Approximate values: calculated results with some random noise added.

The entry for substitutional Ta on the W site complexed with a W vacancy (TaW–VW) in 2H-tungsten(IV) selenide records the approximate HSE E(-1/0) - E_VBM as about 0.3 eV.
The short answer is that the approximate HSE migration barrier within the (0 0 1) plane for H diffusing interstitially in bulk 2H-tungsten(IV) selenide (P6_3/mmc, q = +1) is about 0.7 eV.
Q: What is the approximate r²SCAN Q (diffusion) for migration of the W(Cu)–V(Cu) pair in fcc copper (Fm-3m)? A: about 2.4 eV.
Approximate r²SCAN with HSE06 band edges puts the Φ_Bp for Pd5In3 on an InAlAs2(001) substrate (remark: this method failed its lab check) at about 0.43 eV.
The work of adhesion W_ad for rigid separation that approximate r²SCAN assigns to RhW/HfO2 (remark: a learned potential made the glass) is about 2.44 J m-2.
Checked the approximate PBE0 E_bind (energy cost of separating the pair) for N(O)′ + Si(Ga)^{•} -> (N(O)-Si(Ga))^{×} for substitutional N on the O site complexed with substitutional Si on the Ga site (NO–SiGa) in beta-gallia (C2/m) and got 0.3 eV.
With exchange and correlation described by approximate HSE, the E_CBM - E(+2/+3) for Al on In's site next to Si on In's site in bixbyite In2O3 (Ia-3) (remark: the host may rearrange around Al_In–Si_In(+3)) is about 2.5 eV.
Based on approximate HSE06 + SOC, the E_v(first layer) - E_v(second layer) for In0.1875Al0.8125As/In0.5Ga0.5P on GaAs(001) is estimated at about 0.03 eV.
For the metastable E_CBM - E(-1/0) for Zn vacancy in InGaZnO4 (P2/m, an ordered alloy), the approximate HSE value is about 2.0 eV.
